Approximate values from a learned model for materials that may not exist.

ML-r²SCAN+rVV10 predicts that Ce(001) on top of CoSi(001) (remark: this method failed a lab check) has a reversible work per unit area to separate the interface into two free surfaces of 3.39 J m⁻².
ML-r²SCAN+rVV10 gives the ReO3F bilayer (remark: this method failed a lab check) an energy per unit area required to separate the layers of 0.289 J m⁻².
ML-r²SCAN with HSE06 band edges gives substitutional samarium on the cadmium site in BeCdSn2As4 [I-4] (remark: further charges may be stable; 4f levels left out) a charge-state transition level (+/0) referenced to the VBM of 0.80 eV.
ML-r²SCAN+rVV10 with HSE06 band edges gives a Ti3B4(001) contact to RbErO2(10-14) (remark: this method failed a lab check; 4f levels left out) an electron barrier height of 0.49 eV.
ML-r²SCAN+rVV10 gives the Mn4GeSe2 (20-1) surface [C2/m] an IP of 4.74 eV.
ML-r²SCAN+U predicts that Ca2NiMoO6 [I4/m] has a conduction-band effective mass of 3.0 mₑ.
ML-r²SCAN+rVV10 gives NiGa2Sb2 [P4/mmm] an estimated bandgap of 0.00 eV.
ML-HSE06 + SOC gives AlSb0.3125As0.6875/Ga0.625In0.375As grown on GaAs0.6875Sb0.3125(001) (remark: this method failed a lab check) a CBO (In0.375Ga0.625As − AlAs0.6875Sb0.3125) of -0.68 eV.
ML-r²SCAN+rVV10 gives P4/nmm InBi(001) on Fm-3m CaO(100) (remark: this method failed a lab check) a work per unit area to separate the interface into two free surfaces of 0.33 J m⁻².
ML-r2SCAN meta-GGA gives an isolated V solute atom in face-centered cubic Pt a heat of solution ΔH_sol from the pure element of -2.62 eV.
ML-HSE06 + SOC predicts that In0.1875Al0.125Ga0.6875As0.5P0.5/InP0.75As0.25 grown on In0.5625Al0.4375P(001) (remark: this method failed a lab check) has a CBO (InAs0.25P0.75 − In0.1875Al0.125Ga0.6875As0.5P0.5) of -0.43 eV.
ML-r²SCAN+rVV10 predicts that amorphous Ba60Ta40 oxide (remark: a learned potential made the glass) has a density of 6.34 g/cm3.
ML-r²SCAN+rVV10 with HSE06 band edges predicts that P63/mmc Ru(0001) on P-3m1 CaZn2As2(0001) (remark: this method failed a lab check) has an electron barrier height of 0.51 eV.
ML-r2SCAN meta-GGA predicts that Y11Sb3O24 [P1] has a static dielectric constant of 15.6.
ML-r²SCAN+rVV10 gives Na2PSeS2 [C2/m] an elastic shear modulus of 12.9 GPa.
ML-r2SCAN meta-GGA gives Mo2C on InAs(001) an interface energy per unit area of 1.53 J m⁻².